## HfMo2–cadmium selenide (10-10) interface
ML-DFT (r2SCAN) results
specific interfacial energy: 0.5 J m⁻²

## Ti2Cu3–silicon(110) interface
ML-DFT (r2SCAN) results
specific interfacial energy: -0.3 J m⁻²

## scandium phosphide–F-terminated diamond(110) interface
ML-DFT (r2SCAN) results
specific interfacial energy: -4.2 J m⁻²

## nickel diarsenide–gallium phosphide (001) interface
ML-DFT (r2SCAN) results
specific interfacial energy: 1.0 J m⁻²

## RuZn3–indium phosphide (001) interface
ML-DFT (r2SCAN) results
specific interfacial energy: 0.7 J m⁻²

## dititanium nitride–germanium(110) interface
ML-DFT (r2SCAN) results
specific interfacial energy: 1.1 J m⁻²

## Pt2Ga3 on GaAs(001)
ML-DFT (r2SCAN) results
specific interfacial energy: 0.9 J m⁻²

## calcium digermanide–3C-SiC(110) interface
ML-DFT (r2SCAN) results
specific interfacial energy: 1.8 J m⁻²

## TaV2–germanium(111) interface
ML-DFT (r2SCAN) results
specific interfacial energy: 0.2 J m⁻²

## AuZn–gallium phosphide (001) interface
ML-DFT (r2SCAN) results
specific interfacial energy: 0.8 J m⁻²

## PdCoO2–cadmium telluride (001) interface
ML-DFT (r2SCAN) results
specific interfacial energy: -1.3 J m⁻²

## nickel monoboride–gallium phosphide (001) interface
ML-DFT (r2SCAN) results
specific interfacial energy: 1.0 J m⁻²